Approximate values: calculated results with some random noise added.

Question: For the Si$_{0.75}$Ge$_{0.25}$/Si(001) heterointerface (remark: the alloy is an ordered stand-in), what is the conduction-band edge of Si$_{0.75}$Ge$_{0.25}$ above that of Si in approximate HSE06? Answer: 0.02 eV.
For reference, the approximate r2SCAN migration energy barrier along the [0 1 0] direction for interstitial gallium diffusion in aluminum oxide Al$_2$O$_3$ (C2/m, θ-phase, q=+1) is about 0.93 eV.
The approximate r2SCAN prediction for the vacancy–solute binding energy (positive values indicate attraction) of Cu migration by the vacancy mechanism in Mo (Im-3m, bcc, on Mo's site, paired with a vacancy of Mo) is about 0.2 eV.
Question: For YZn12 on AlGaN2(10-10) (remark: this method failed its lab check), what is the E$_F$ − E$_v$ at the interface in approximate r2SCAN with HSE06 band edges? Answer: about 2.0 eV.
Result for the orthorhombic V$_2$MoO$_8$(010)/orthorhombic Sb$_2$S$_3$(100) interface, approximate r2SCAN+rVV10 with HSE06 band edges level, valence-band edge of V$_2$MoO$_8$ above that of Sb$_2$S$_3$: about -1.7 eV.
According to approximate r2SCAN, the relative solute energy in bulk Si$_{0.5}$Ge$_{0.5}$ (solute in bulk Si taken as zero) for substitutional Se on Ge or Si sites at the Si$_{0.5}$Ge$_{0.5}$/Si(111) interface (1.95×10¹⁴ per cm²) (remark: the alloy is an ordered stand-in) equals about -0.03 eV.
Here the segregation energy per defect for the Cu Σ9(221) GB with two C interstitials (sites 2 and 3) and one substitutional C atom (large-volume site) is given by approximate r2SCAN (Ansatz, relaxing) as -1.38 eV.
For the lowest energy found at a separation of 4.61 Å relative to the nearest-neighbor pair (charge state +2) for a Sn$_{\mathrm{Ga}}$-Si$_{\mathrm{Ga}}$ pair in indium gallium zinc oxide InGaZnO$_4$ (P2/m, an ordered alloy), the approximate r2SCAN value is -0.44 eV.
Note on interstitial silicon diffusion in YOF (R$\bar{3}$m, rhombohedral, q=0) (remark: In r2SCAN a form with the displaced host atom further from the guest, or the host further rearranged, lies up to 0.4 eV below the lowest compact form; In r2SCAN the search met a form with two or more host atoms on other elements' sites, 1.7 eV under the path's top): migration energy in the (0 0 1) plane with approximate r2SCAN is 1.4 eV.
Estimated interface separation energy for cubic InAs(110) with an orthorhombic Si$_2$CN$_4$(100) overlayer (approximate r2SCAN+rVV10): 0.94 J/m^2.
